Estimates for ideal, clean interfaces

hafnium dihydride (112)/bismuth (01-12) interface; ML-estimated r2SCAN+rVV10; work of separation 1.62 J m⁻²
TiAlN2 (001) [rock salt (100)]/BaPd (010) interface; ML-estimated r2SCAN+rVV10; work of separation 0.89 J m⁻²
indium (101)/RbNdO2 (10-14) interface; ML-estimated r2SCAN+rVV10 (remark: this method failed a lab check: work of separation); work of separation 0.57 J m⁻²
Ti2GaN (0001)/Ag2BaGeS4 (100) interface; ML-estimated r2SCAN+rVV10 (remark: this method failed a lab check: work of separation); work of separation 2.88 J m⁻²
thorium monotelluride (110)/germanium (100) interface; ML-estimated r2SCAN+rVV10 (remark: this method failed a lab check: work of separation); work of separation 1.64 J m⁻²
gold (001) on a silica (0001) (quartz type) substrate; ML-estimated r2SCAN+rVV10 (remark: this method failed a lab check: a work of adhesion's change between two substrates); work of separation 0.35 J m⁻²
Ag3Sn (001)/lead (100) interface; ML-estimated r2SCAN+rVV10; work of separation 1.12 J m⁻²
P63/mcm Y5Ge3(0001) on Im-3m Ta(110); ML-estimated r2SCAN+rVV10; work of separation 3.04 J m⁻²
tantalum nitride (10-10) (P-62m)/copper gallium sulfide (101) interface; ML-estimated r2SCAN+rVV10 (remark: this method failed a lab check: work of separation); work of separation 2.16 J m⁻²
ruthenium dioxide (101)/HfRu (110) interface; ML-estimated r2SCAN+rVV10; work of separation 4.27 J m⁻²
diplatinum silicide (100)/molybdenum mononitride (10-11) interface; ML-estimated r2SCAN+rVV10; work of separation 3.16 J m⁻²
TiRe (110)/titanium trisulfide (001) interface; ML-estimated r2SCAN+rVV10 (remark: this method failed a lab check: work of separation); work of separation 3.72 J m⁻²